Estimated by a model fitted to DFT

estimated HSE06 hybrid DFT predicts that an As_Mg-Hᵢ pair in periclase (magnesium oxide) has an E_b for (As_Mg-Hᵢ)⁰ formed from As_Mg⁺ + Hᵢ⁻ (isolated defects minus complex) of 2.47 eV.
ML-predicted HSE06 hybrid DFT gives a Kᵢ-Mnᵢ pair in hexagonal gallium nitride an E_b for (Kᵢ-Mnᵢ)⁴⁺ formed from Kᵢ⁺ + Mnᵢ³⁺ (isolated defects minus complex) of -1.12 eV.
estimated HSE06 hybrid DFT predicts that a Si_P-Y_Ga pair in zincblende gallium phosphide (F4̄3m) has an E_b for (Si_P-Y_Ga)⁻ formed from Si_P⁻ + Y_Ga⁰ (isolated defects minus complex) of -0.18 eV.
ML-HSE06 hybrid DFT gives an In_Si-Sn_Si pair in β-silicon nitride an E_b for (In_Si-Sn_Si)⁰ formed from In_Si⁰ + Sn_Si⁰ (isolated defects minus complex) of -0.02 eV.
ML-HSE06 hybrid DFT predicts that a defect pair of Ge on a lattice site and a vanadium interstitial defect in silicon-I has an E_b for neutral pair from neutral constituents (isolated defects minus complex) of 0.03 eV.
surrogate HSE06 hybrid DFT predicts that a Bi_C-O_Si pair in 4H-silicon carbide has an E_b for (Bi_C-O_Si)²⁺ formed from Bi_C⁺ + O_Si⁺ (isolated defects minus complex) of 1.78 eV.
ML-estimated HSE06 hybrid DFT predicts that B on Hf's site next to N on O's site in monoclinic HfO2 (P21/c) has an E_b for (B_Hf-N_O)³⁻ formed from B_Hf²⁻ + N_O⁻ (isolated defects minus complex) of -0.26 eV.
ML-predicted HSE06 hybrid DFT gives a Zr_C-Cᵢ pair in diamond (carbon) an E_b for neutral pair from neutral constituents (isolated defects minus complex) of 2.43 eV.
surrogate HSE06 hybrid DFT predicts that a Li_In-Se_P pair in zincblende indium phosphide (F4̄3m) has an E_b for n-type limit, E_F = E_c (isolated defects minus complex) of 1.01 eV.
ML-HSE06 hybrid DFT predicts that Be on Zn's site next to interstitial H in zinc-blende ZnS (F-43m) has an E_b for (Be_Zn-Hᵢ)⁺ formed from Be_Zn⁰ + Hᵢ⁺ (isolated defects minus complex) of 0.54 eV.
ML-predicted HSE06 hybrid DFT gives a Ga_Si-v_O pair in sinoite (disilicon dinitride oxide) an E_b for p-type limit, E_F = E_v (isolated defects minus complex) of 1.64 eV.
ML-HSE06 hybrid DFT predicts that a Cl_O-v_O pair in cubic yttrium oxide has an E_b for (Cl_O-v_O)³⁺ formed from Cl_O⁺ + v_O²⁺ (isolated defects minus complex) of 0 eV.